Machine-learning estimates, not calculations

ML-predicted r²SCAN+rVV10 run on Im-3m Li(110) on P63/mcm Hf5Ge3(10-10) finished: ideal work of separation = 2.05 J m⁻²